# Output of a DFT surrogate for possibly hypothetical materials (not calculations)

[ML-r2SCAN] Pt2Ir2Cu8LaCa (R-3m): mean interband ε2 from 800 to 2500 nm = 44.4
[ML-r2SCAN] Ga5Ni3Ba2 (Ibam): cohesive energy with spin-orbit coupling = 3.54 eV/atom
[ML-r2SCAN] Pt6CoMg (P4/mmm): width of hyperbolic range = 0.000 eV
[ML-HSE06] Ac2HgGe2O6 (P-31m): predicted band gap with spin-orbit coupling = 2.43 eV